# Surrogate-model predictions for known or invented materials (not calculations)

When hexagonal Mo-Ir-Co compound MoIrCo in P-62m is calculated with ML-r2SCAN meta-GGA, the transverse sound velocity is 3.02 km s⁻¹.
When GdYCoIr in R3m is calculated with ML-r2SCAN meta-GGA, the spin polarization at the Fermi level is 28 %.
When CaCo5In7 in Imm2 is calculated with ML-r2SCAN meta-GGA, the σ<sub>abs</sub>/V for a small spherical nanoparticle in water at λ = 700–1350 nm is 4.83 μm²/μm³.
When AuCu in contact with AlGaN<sub>2</sub>(000-1) is calculated with ML-r²SCAN with HSE06 band edges (remark: this method failed a lab check), the Φ<sub>Bp</sub> is 1.22 eV.